Estimated by a model fitted to DFT

P6/mmm SrAg<sub>5</sub>(11-21) on Pnma Pd<sub>3</sub>B(010); ML-estimated r2SCAN+rVV10; work of separation: 2.54 J/m²
P6/mmm YB<sub>2</sub>(10-11) on Fm-3m Rb<sub>2</sub>O(110); ML-estimated r2SCAN+rVV10 (remark: this method failed a lab check: work of separation); work of separation: 1.44 J/m²
P63/mmc Ti(0001) on R-3m As(0001); ML-estimated r2SCAN+rVV10; work of separation: 2.36 J/m²
P6<sub>3</sub>/mmc Zr(0001) on Fm-3m Yb(111); ML-estimated r2SCAN+rVV10; work of separation: 2.26 J/m²
Pm-3m TaIr<sub>3</sub>(100) on R-3m RbSmS<sub>2</sub>(11-20); ML-estimated r2SCAN+rVV10 (remark: this method failed a lab check: work of separation); work of separation: 2.08 J/m²
P6<sub>3</sub>/mmc Tc(0001) on C2/m TaTe<sub>2</sub>(20-1); ML-estimated r2SCAN+rVV10; work of separation: 1.67 J/m²
Pt(111)/Ta-terminated tungsten carbide-type TaN(0001) interface; ML-estimated r2SCAN+rVV10 (remark: this method has passed no lab check, and failed one on pairs that react); work of separation: 6.36 J/m²
Fd-3m CoCr<sub>2</sub>O<sub>4</sub>(110) on Pnma GdScO<sub>3</sub>(001); ML-estimated r2SCAN+rVV10; work of separation: 3.15 J/m²
Pm-3m ScPt<sub>3</sub>(100) on R-3m NaHoS<sub>2</sub>(0001); ML-estimated r2SCAN+rVV10 (remark: this method failed a lab check: work of separation); work of separation: 0.97 J/m²
Rh(111) on B-ended ReB2(0001) (rhenium diboride structure); ML-estimated r2SCAN+rVV10 (remark: this method has passed no lab check, and failed one on pairs that react); work of separation: 4.05 J/m²
P2/c Lu<sub>2</sub>WO<sub>6</sub>(101) on P-43m Cu<sub>3</sub>VS<sub>4</sub>(110); ML-estimated r2SCAN+rVV10; work of separation: 0.96 J/m²
P-3m1 PtSe2(0001) on I4/m Hf5Te4(110); ML-estimated r2SCAN+rVV10; work of separation: 0.74 J/m²
Cmc2<sub>1</sub> MoP<sub>2</sub>(010) on Pbam Y<sub>4</sub>C<sub>5</sub>(010); ML-estimated r2SCAN+rVV10; work of separation: 2.56 J/m²
Ag(111)/4H-type SiC(10−10) interface; ML-estimated r2SCAN+rVV10 (remark: this method failed its lab check); work of separation: 2.09 J/m²
Cr(110)/Li<sub>2</sub>O(111) interface; ML-estimated r2SCAN+rVV10 (remark: this method failed a lab check: a work of adhesion's change between two substrates); work of separation: 0.61 J/m²
P6<sub>3</sub>/mcm Ti<sub>5</sub>Si<sub>3</sub>(0001) on R-3m Sb<sub>2</sub>Te<sub>3</sub>(0001); ML-estimated r2SCAN+rVV10 (remark: this method failed a lab check: work of separation); work of separation: 2.15 J/m²